* amorphous antimony-tellurium-selenium (18 at.% Sb, 36 at.% Te and 46 at.% Se): ML-r2SCAN+rVV10 (remark: a learned potential made the glass) density 5.32 g cm⁻³
* a-Zn$_{15.1}$Ge$_{9.9}$Ga$_{8.3}$Sn$_{6.4}$O$_{60.2}$: ML-r²SCAN (remark: a learned potential made the glass) static dielectric constant 11.8
* Ba$_{5}$Sn$_{2}$As$_{6}$ (space group #55): ML-r2SCAN+rVV10 electron effective mass m* 0.197 m_0
* Sr$_{5}$Pt$_{19}$ (space group #166), (10$\bar{1}$1) surface plane: ML-r²SCAN work function φ 3.59 eV
* single-layer GaTe in contact with Rh(110): ML-r2SCAN+rVV10 unrelaxed work of separation W$_{sep}$ 1.67 J m⁻²
* TiCu contact on H-terminated diamond(111): ML-r2SCAN with HSE06 band edges (remark: this method failed a lab check) Schottky barrier height for electrons 4.62 eV
* CuB2C8N8 (copper(II) tetracyanidoborate) (space group C2/m), Va_C^{0} defect, under carbon-rich conditions: ML-r²SCAN defect formation energy 1.25 eV
* ordered Mg$_{0.25}$Zn$_{0.75}$Se (space group #31), H substitutional on Se (HSe): an ML model of the study of a defect (r2SCAN+rVV10, against HSE06's band edges) (remark: further charges may be stable) E$_{form}$ (mid-gap Fermi level, growth conditions favoring the defect) 1.94 eV